Estimated by a model fitted to DFT

estimated HSE06 hybrid DFT gives Sc on Si's site next to Sn on Si's site in 3C-SiC [F-43m] (remark: shallow levels aren't counted) a transition level above valence band (0/-1) of 0.49 eV.

surrogate HSE06 hybrid DFT predicts that Si on O's site next to interstitial Be in hexagonal La2O3 [P-3m1] (remark: shallow levels aren't counted) has a transition level above valence band (+8/+6) of 1.97 eV.

surrogate HSE06 hybrid DFT predicts that Fe on Al's site next to interstitial O in wurtzite AlN [P63mc] (remark: shallow levels aren't counted) has a transition level above valence band (0/-2) of 2.95 eV.

ML-HSE06 hybrid DFT gives an interstitial Cu atom neighboring a Sc-on-Ga substitution in GaAs (remark: shallow levels aren't counted) a transition level above valence band (+1/-1) of 1.33 eV.

estimated HSE06 hybrid DFT gives an interstitial F atom neighboring a S-on-O substitution in α-quartz SiO2 (remark: shallow levels aren't counted) a transition level above valence band (+2/+1) of 0.43 eV.

ML-estimated HSE06 hybrid DFT gives a F-on-O substitution neighboring an As-on-O substitution in rutile (TiO2) (remark: shallow levels aren't counted) a transition level above valence band (+6/+4) of 1.76 eV.

ML-HSE06 hybrid DFT gives a vacancy on the Sn sublattice neighboring a La-on-Sn substitution in rutile SnO2 [#136] (remark: shallow levels aren't counted) a transition level above valence band (+1/0) of 0.89 eV.

ML-estimated HSE06 hybrid DFT predicts that Ti on Ca's site next to Ti on Ca's site in CaF2 [Fm-3m] (remark: shallow levels aren't counted) has a transition level above valence band (0/-1) of 8.93 eV.

ML-estimated HSE06 hybrid DFT gives a Ti-on-B substitution neighboring a Ta-on-B substitution in BN [#216] (remark: shallow levels aren't counted) a transition level above valence band (-1/-2) of 5.74 eV.

estimated HSE06 hybrid DFT gives an interstitial F atom neighboring substitutional S in diamond (C) (remark: shallow levels aren't counted) a transition level above valence band (+1/0) of 3.38 eV.

surrogate HSE06 hybrid DFT gives a Ca-on-In substitution neighboring a Be-on-In substitution in bixbyite In2O3 [#206] (remark: shallow levels aren't counted) a transition level above valence band (+1/0) of 0.75 eV.

estimated HSE06 hybrid DFT gives Ca on La's site next to In on Al's site in rhombohedral LaAlO3 [R-3c] (remark: shallow levels aren't counted) a transition level above valence band (+1/-1) of 0.37 eV.